formula & method & remark & Schottky barrier to the conduction band [eV] \\
\hline
Fm$\bar{3}$m NbC(100) on top of R$\bar{3}$m MgCN$_{2}$(11$\bar{2}$0) & ML-r2SCAN+rVV10 with HSE06 band edges & this method failed a lab check & 2.17 \\